Estimated by a model fitted to DFT

* Pmmn Ag3Sn(100) on Cmcm Nb2B3(010): ML-predicted r2SCAN+rVV10 separation work 2.8 J/m²
* R-3 CaSnO3(10-14) on I4/mmm BaO2(001): ML-predicted r2SCAN+rVV10 separation work 0.6 J/m²